| Formula | Space group | System | Method | Remark | Result |
|---|---|---|---|---|---|
| Bi | R-3m, no. 166 | copper dissolved at low concentration | ML-r²SCAN+rVV10 | - | heat of solution ΔH_sol from the pure element 1.6 eV |
| Ag3Zn2F8 | C2/m, no. 12 | - | ML-HSE06 | - | predicted electronic band gap 0.0 eV |
| a-B21P8.8Ca8.4O61.8 | - | - | ML-r²SCAN+rVV10 | a learned potential made the glass | volumetric mass density 2.5 g/cc |
| Pt2InSn | Pmmn, no. 59 | - | ML-r2SCAN | - | plasma frequency ω_p 6.7 eV |
| Sr4Bi2Se | Pbam | - | an ML model of an optimally tuned hybrid with spin-orbit coupling | - | predicted electronic band gap 0.9 eV |
| amorphous Sn41Sb27Te32 | - | - | ML-r²SCAN+rVV10 | a learned potential made the glass | volumetric mass density 6.0 g/cc |
| Zr2Ni2Sn | P4/mbm | - | ML-r2SCAN | - | B_0 144 GPa |
| Pr2Er2Cu3AuS8 | P-42c, no. 112 | - | ML-r2SCAN | - | effective mass of electrons 0.5 m₀ |
| GaAlSeS | R3m | - | ML-r2SCAN | - | clamped-ion dielectric permittivity ε(∞) 5.9 |
| Pt7In3 | C2/m | - | ML-r²SCAN, quasi-harmonic to first order | - | average linear CTE at 300 K (r2SCAN) 11 10⁻⁶/K |
| I4/mmm Mn2Au(001) on I41/a CaMoO4(112) | - | - | ML-r²SCAN+rVV10 | this method failed a lab check | work of interfacial separation 1.2 J m-2 |
| Ta with Ti in solid solution (550 K) | - | - | ML-r2SCAN | - | grain boundary segregation free energy -0.4 eV |
| C24H21F2NO3 | P1 | - | ML-HSE06 | - | predicted electronic band gap 4.0 eV |
| CdTm2O4 | C2/m | O vacancy | ML-r²SCAN+rVV10 with HSE06 band edges | further charges may be stable; 4f levels left out | (1+/0) thermodynamic transition level above the valence band edge 2.9 eV |
| Ba0.5Sr0.5TiO3/LaGaO3 on GdScO3(001) | - | - | an ML model of a dielectric-dependent hybrid + SOC | this method failed a lab check | band offset CBM(LaGaO3) − CBM(Ba0.5Sr0.5TiO3) 2.0 eV |
| W5Si3(101) (W5Si3 structure)–Y(0001) interface | - | - | ML-r²SCAN+rVV10 | this method failed a lab check | work of separation (WoS) 3.6 J m-2 |
| crystalline Zr3Hf on amorphous ZrO2 with 4.5 O/nm² between them | - | - | ML-r2SCAN | a learned potential made the glass; this method failed a lab check | effective work function 3.5 eV |
| LiMgBO3 | P-6, no. 174 | - | ML-r²SCAN+U | - | low-frequency dielectric constant 6.3 |
| Im-3m Na(110) on P3121 B2O3(01-11) | - | - | ML-r²SCAN+rVV10 with HSE06 band edges | this method failed a lab check | barrier height Φ_Bn 1.7 eV |
| Sr–diamond(110) interface | - | - | ML-r²SCAN with HSE06 band edges | this method failed a lab check | barrier height Φ_Bn 3.9 eV |
| Hf4Fe2Pb | Fd-3m | neutral Hf vacancy, Hf-rich | ML-r2SCAN | - | energy of formation 1.9 eV |
| Y2Sn3Zn6 | P-62m, no. 189 | - | ML-r2SCAN | - | modulus of rigidity (G) 33 GPa |
| Sn2P2O7 | P21/c, no. 14 | - | ML-r2SCAN | - | predicted electronic band gap 4.0 eV |
| amorphous SiO2/HfO2 interface modified by an oxide layer of 75 at.% W and 25 at.% Gd on a cation basis | - | - | ML-r2SCAN | a learned potential made the glass; this method failed a lab check; the HfO2 is largely crystalline | ΔVt -0.22 V |